Machine-learning estimates for known or invented materials (not calculations)

| Crystal | Space group | System | Method | Remark | Result |
|---|---|---|---|---|---|
| amorphous Ta14Ge8Se60Te18 | - | - | an ML model of a learned potential | - | density 4.86 g/cm³ |
| Al4(P2S6)3 | C2 | - | ML-r2SCAN+rVV10 | - | shear modulus 22.5 GPa |
| CsNiH3 | P63/mmc | (10-10) surface, from the bulk band edges | ML-HSE06 | - | ionization energy 3.34 eV |
| melt-quenched amorphous W/Zn-doped MgO (14 cation % W and 9 cation % Zn) | - | - | ML-r2SCAN with HSE06's shift | a learned potential made the glass; this method failed a lab check | estimated Tauc gap 4.29 eV |
| YGa2 on Si(110), with segregated P | - | - | ML-r2SCAN with HSE06 band edges | this method failed a lab check | electron barrier 0.35 eV |
| I4/mmm VNi3(001) on R-3m Ba3P2O8(0001) | - | - | ML-r2SCAN+rVV10 with HSE06 band edges | this method failed a lab check | electron barrier 1.99 eV |
| PtGe | Pnma | - | ML-r2SCAN+rVV10 | - | estimated band gap 0.00 eV |
| HfMo2O8 | Pmn2_1 | - | ML-r2SCAN+rVV10 | - | estimated band gap 3.58 eV |